# Machine-learning estimates (not first-principles results)

Q: What does ML-r2SCAN give for Cs4K2SrHg2Au3 (Ima2)?
A: The room-temperature resistivity is 78 uOhm cm.

Q: What does ML-r2SCAN give for ZrPtCuGe2 (I-4m2)?
A: The bulk elastic modulus is 156 GPa.